{"formula": "Hg6Si2O7", "sg": "#5", "xc": "ML-r2SCAN+U", "remark": "without LO-TO splitting", "highest phonon wavenumber at q = 0 (without LO–TO splitting) [1/cm]": 1034}
{"formula": "Ba5NbBiP4N8", "sg": "#1", "case": "(010)-oriented surface", "xc": "ML-r2SCAN", "VBM depth below vacuum [eV]": 2.5}
{"formula": "SrO", "sg": "Fm-3m", "case": "F on O's site", "xc": "ML-HSE06", "remark": "further charges may be stable", "trap level E_t − E_v (+/0) [eV]": 4.8}
{"formula": "GeNb2MoS6", "sg": "#182", "xc": "ML-HSE06 with spin-orbit coupling where it matters, over all directions", "average electron effective mass [mₑ]": 0.7}
{"formula": "Bi2Te3", "sg": "#166", "case": "(0001)-oriented surface", "xc": "ML-r2SCAN", "r²SCAN adsorption energy of N [eV]": 2.3}
{"formula": "bcc Mo", "case": "dilute In impurity", "xc": "ML-r2SCAN", "dissolution energy from the elemental solute [eV]": 0.8}
{"formula": "Y2InThN2", "sg": "#194", "case": "(10-11)-oriented surface", "xc": "ML-r2SCAN", "work function [eV]": 3.1}
{"formula": "non-crystalline HfO2–SrO–Sc2O3 (55.3 mol% HfO2, 38.3 mol% SrO, 6.4 mol% Sc2O3)", "xc": "ML-r2SCAN+rVV10", "remark": "a learned potential made the glass", "E_form [eV per atom]": -3.6}